# Values estimated by a neural network for possibly hypothetical materials

With ML-r2SCAN+rVV10, we obtain for non-crystalline W0.89B0.08N0.03 (mass density 2.814 g cm⁻³) (remark: a learned potential made the glass) a tensile modulus of 363 GPa.

Calculations on monoclinic TiTb(Hf2O4)(SO4)·H2O (P21/c) with ML-DFT-HSE06 (remark: 4f levels left out) yield a predicted bandgap energy of 2.94 eV.

With ML-r2SCAN+U, we obtain for the cubic W2Bi2Zn3O12 (2 0 1) surface (Pn-3) an E_vac − E_VBM of 6.79 eV.

With ML-r2SCAN+rVV10, we obtain for orthorhombic Nb3PbO6 (Immm) a bulk modulus B of 167 GPa.

With ML-r2SCAN and r2SCAN+rVV10, we obtain for monoclinic CdKSbTe3 (P21/m) an ε(0) of 29.9.

With ML-r2SCAN+rVV10, we obtain for amorphous Sn51Bi30Ca19 oxide (remark: a learned potential made the glass) a tensile modulus of 82 GPa.

With ML-r2SCAN with HSE06 band edges, we obtain for the TaV2/Si(001) interface, with Sb segregated at the interface (remark: this method failed a lab check) an electron barrier height of 0.39 eV.

With ML-DFT-r2SCAN, we obtain for the triclinic NbLaO4 (0 0 1) surface (P-1) (from the bulk band edges) an E_vac − E_VBM of 7.13 eV.

Calculations on rhombohedral Mo19S32 (R3m) with ML-r2SCAN+rVV10 yield a bare plasma frequency ωpl of 0.61 eV.

Calculations on the paraelectric Sn2P2S6 (0 0 1) surface (from the bulk band edges) with ML-DFT-r2SCAN yield an E_vac − E_VBM of 5.98 eV.

Calculations on GaCr5S8 (Cm) with ML-DFT-r2SCAN yield an electron band mass of 2.50 m_0.

Calculations on the (001) surface of Zr3ScZn12Cu2 (P4/mmm) with ML-DFT-r2SCAN yield an energy of hydrogen adsorption with the regularized-restored SCAN (r²SCAN) functional of -0.51 eV.

Calculations on non-crystalline Zn0.46In0.39Sn0.15O1.34 with ML-r2SCAN+rVV10 (remark: a learned potential made the glass) yield a ΔE_form of -1.68 eV atom⁻¹.

Calculations on amorphous Si92Pd8 oxide with ML-r2SCAN with HSE06's shift (remark: a learned potential made the glass; this method failed a lab check) yield a predicted Tauc bandgap Eg of 5.19 eV.

With an ML model of a learned potential, we obtain for non-crystalline SiAlYOxNy (Si:Al:Y = 64:23:13, O:N = 94:6) a mass density (ρ) of 2.77 g/cm3.

Calculations on orthorhombic YTe2 (Immm) with ML-HSE06 with spin-orbit coupling yield a predicted bandgap energy of 0.00 eV.

With ML-r2SCAN+rVV10, we obtain for non-crystalline BiMgOxNy (Bi:Mg = 96:4, O:N = 49:51) (remark: a learned potential made the glass) a ΔE_form of -0.61 eV atom⁻¹.

With ML-r2SCAN+rVV10, we obtain for CsZn3AlSe5 (P-1) a predicted bandgap energy of 2.42 eV.

Calculations on amorphous Si67Sr17Sc16 oxynitride with 29% N with ML-DFT-HSE06 (remark: a learned potential made the glass) yield a predicted bandgap with tail states of 4.39 eV.

With ML-r2SCAN+rVV10, we obtain for the (121) surface of Mg2HgTe3 (Imm2) an E_vac − E_VBM of 5.80 eV.

With ML-DFT-r2SCAN, we obtain for non-crystalline In0.61Hf0.23Ga0.08Zn0.08O1.575 (remark: a learned potential made the glass) a static dielectric constant of 16.7.

Calculations on a cubic TiN(100)/kesterite Cu2ZnSnS4(100) Schottky contact with ML-r2SCAN+rVV10 with HSE06 band edges (remark: this method failed a lab check) yield an electron barrier height of 0.66 eV.

With ML-HSEsol, we obtain for monoclinic PdCuO3 (C2/m) (remark: without LO-TO splitting) an ω_max(Γ) of 669 1/cm.

With ML-DFT-r2SCAN, we obtain for hexagonal TaRu6Si2 (P-62m) a bulk modulus B of 281 GPa.

With ML-r2SCAN+rVV10, we obtain for non-crystalline Se0.7Ge0.2Te0.1 (remark: a learned potential made the glass) a ΔE_form of -0.09 eV atom⁻¹.

Calculations on AuGeNbO5 (P1) with ML-r2SCANh yield a ΔEf of -1.85 eV atom⁻¹.

With ML-r2SCAN+rVV10 with HSE06 band edges, we obtain for Lu on In's site in CsY2InSe4 (Pm) (in the growth that favours it most) (remark: further charges may be stable) a defect formation energy with EF halfway between the VBM and CBM of 1.99 eV.

Calculations on monoclinic Al2CaBr8 (C2/m) with ML-r2SCAN+rVV10 yield a hole effective mass mp* of 3.9 m_0.

Calculations on the Cd/AlGaN2(0001) interface with ML-DFT-r2SCAN yield an interfacial energy σ of 1.20 J m-2.

With ML-DFT-r2SCAN, we obtain for tetragonal TaMg2O4 (P42/nmc) a hole effective mass mp* of 3.8 m_0.

With ML-r2SCAN+U, we obtain for Fe3(OH)9·H2O (P21) an electron band mass of 21.1 m_0.

Calculations on Mo(110)/fluorite-type CeO2(111) with ML-r2SCAN+rVV10 (remark: this method failed a lab check) yield an interfacial work of separation of 2.49 J m-2.